Estimates, from a fitted model

# ML-estimated melting point [K]; ML-estimated bulk modulus B [gigapascals]; ML-estimated ΔH_f [eV/atom]; ML-estimated thermal conductivity λ [W/(m K)]
Ta2Pd, 2172 220 -0.22 24.1
Cs3ErI6, 980 11 -1.7 0.443
Ho2 Nd1 [No. 194], 1437 39 -0.07 8.8
BaRb2O2 [P43212], 1142 34 -1.9 0.99
Fe3 Zr2 [No. 127], 1648 130 -0.23 11.8
Ba1 O7 P4 [No. 31], 940 33 -2.5 2.75
Br4 Pb1, 394 11 -0.56 0.55
F3 Pb1 Rb1, 893 34 -2.6 1.00
Cr2 La1, 1282 68 0.15 5.3
Nd6TiO11, 2381 140 -3.7 1.77
Cs2 I6 Re1, 875 12 -0.9 0.55
Lu1 Mn2, 1585 90 -0.15 5.6
K2DyF5, 1210 38 -3.7 2.00
Ag3 Dy4 O18 Tc3, 1357 110 -2.2 1.70
Al3 Ca1, 1258 59 -0.28 49.7
Gd1 Mn1, 1333 50 -0.09 7.0
Bi2 Mn3 O6, 1372 77 -1.6 2.03
Pd7 Ru3, 1710 230 0.06 68
Sr3Tl [Fm-3m], 1058 19 -0.30 3.59
Al6 Ba7 O21 Se1 Zn3, 1755 90 -3.0 1.62
Br14 Rb3 Sm1 Ti2, 675 12 -1.7 0.418
Ta1 Zn1, 1787 170 -0.10 26.5
Sn1 Y2, 2171 63 -0.73 3.77
Sc1 Sn4 Te3, 971 48 -0.54 14.8